A fitted model's guesses (not first-principles results):

| formula | symmetry | functional | result |
|---|---|---|---|
| RbSF5 | Pnma | ML-r2SCAN0 | high-frequency dielectric constant 1.97 |
| MnBe2VCl8 | C2/c | ML-HSE06 hybrid DFT | high-frequency dielectric constant 2.92 |
| trigonal Ba6PtTi5O18 | P3m1 | ML-HSE06 hybrid DFT | high-frequency dielectric constant 4.91 |
| trigonal Ag2Ti(SbO4)2 | P-3 | ML-HSE06 hybrid DFT | high-frequency dielectric constant 3.90 |
| monoclinic Ra2CdMgAl2F14 | C2/c | ML-HSE06 hybrid DFT | high-frequency dielectric constant 2.20 |
| triclinic Sr3Sn3Sb6PbO26 | P1 | ML-HSE06 hybrid DFT | high-frequency dielectric constant 3.42 |
| Ba3WO6 | C2/c | ML-r2SCAN and r2SCAN+rVV10 | high-frequency dielectric constant 4.13 |
| rhombohedral RhAl31Sb8As24 | R3m | ML-HSE06, on the structure from r2SCAN+rVV10 | ε∞ (HSE06) 9.2 |
| monoclinic BeSi5B2As3P | P2_1/c | ML-r2SCAN meta-GGA | high-frequency dielectric constant 11.0 |
| trigonal Ba2YLuO5 | P3m1 | ML-HSE06 hybrid DFT | high-frequency dielectric constant 3.71 |
| monoclinic BaYFe2O5 | Cm | ML-HSE06 hybrid DFT | high-frequency dielectric constant 5.10 |
| tetragonal Mg3MnO4 | I4/mmm | ML-r2SCAN+U and HSE06 | high-frequency dielectric constant 3.37 |
| triclinic PtAu2O5 | P-1 | ML-r2SCAN meta-GGA | optical dielectric constant calculated with r2SCAN 8.8 |
| MgZrO3 | P1 | ML-r2SCAN meta-GGA | high-frequency dielectric constant 3.96 |
| orthorhombic Fr2TiS3 | Cmcm | ML-r2SCAN meta-GGA | optical dielectric constant calculated with r2SCAN 4.83 |
| triclinic Gd4Zr3O12 | P1 | ML-r2SCAN and HSE06 | high-frequency dielectric constant 4.10 |